Estimates for ideal, clean interfaces

Calculations on V(110) on NbC(110) (rock salt structure) with ML-r2SCAN+rVV10 (remark: this method has passed no lab check, and failed one on pairs that react) yield a work of interfacial separation per unit area of 5.3 J m-2.
Calculations on V$_{3}$B$_{4}$(001) grown on NaH(100) with ML-r2SCAN+rVV10 (remark: this method failed a lab check: work of separation) yield an interface separation energy of 1.32 J m-2.
With ML-r2SCAN+rVV10, we obtain for Y$_{2}$BiO$_{2}$(103) grown on ScS(100) an interface separation energy of 0.99 J m-2.
With ML-r2SCAN+rVV10, we obtain for Pm-3m YbPd(111) on P6/mmm YSi2(11-20) an interface separation energy of 2.72 J m-2.